Machine-learning estimates for materials that may not exist

We ran ML-r2SCAN on the ScCuGa<sub>4</sub>(10-11) surface (P-3) and found that its surface energy is 0.95 J/m2.